Crystal; Space group; System; Functional; Remark; Result
C2H3N3S; P21/c, #14; -; ML-r2SCAN+rVV10; -; mean electron mass 5 m_e
Bi4Te3Se3 in bilayer form; -; -; ML-r2SCAN+rVV10; this method failed a lab check; work of separation 0.29 J/m²
double perovskite He2CaZrF6; -; -; ML-r²SCAN; -; electronic permittivity 2.0
amorphous Lu2Sn2O7 on 4H-SiC; -; -; ML-r2SCAN with hybrid band edges; "a learned potential made the glass; this method failed a lab check"; electron barrier -1.2 eV
Cu1 Mg14 Sn1; P-6m2, #187; -; ML-r²SCAN; -; shear modulus 21 GPa
Mo2 O8 Pr1 Tl1; P-43m, #215; -; ML-r²SCAN; -; mean electron mass 2.1 m_e
junction between yttrium scandate and NaSb0.5Ta0.5O3 grown on Ba0.5Sr0.5Sn0.25Ge0.75O3(001); -; -; an ML model of a dielectric-dependent hybrid+SOC; this method failed a lab check; hole barrier from the first layer into the second 0.5 eV
ScCu3Co4O12; Im-3; at 300 K; ML-r2SCAN+U; -; isotopically pure lattice thermal conductivity 11 W/(m K)
amorphous Al oxynitride with 30% N; -; -; ML-r²SCAN; a learned potential made the glass; formation energy -2.5 eV/atom
Cu(001) on Zr-ended SrZrO3(101) (orthorhombic perovskite structure); -; -; ML-r2SCAN+rVV10; this method failed a lab check; work of separation 1.3 J/m²
C11H12AgBrN2; P-1, #2; -; ML-r2SCAN+rVV10; -; mean electron mass 5 m_e
bcc chromium(100)/trigonal magnesium iodide (0001) interface; -; -; ML-r2SCAN+rVV10 with HSE06 band edges; this method failed a lab check; electron barrier 0.5 eV